Estimated by a model fitted to DFT

Formula  Case  Functional  Remark  Charge-state transition level (-1/0) under the CBM [eV]
baddeleyite-type HfO2  Si atom occupying a Hf lattice site complexed with an interstitial K atom  ML-estimated DFT-HSE06  shallow levels aren't counted  1
3C-SiC  Ag atom occupying a C lattice site complexed with a missing Si atom  ML-predicted DFT-HSE06  shallow levels aren't counted  0.91